Machine-learning estimates, not calculations

According to ML-r2SCAN+rVV10, Mo (111) (Im$\bar{3}$m) on an AuZn (110) (Pm$\bar{3}$m) substrate has a work of interfacial separation of 3.5 J/m².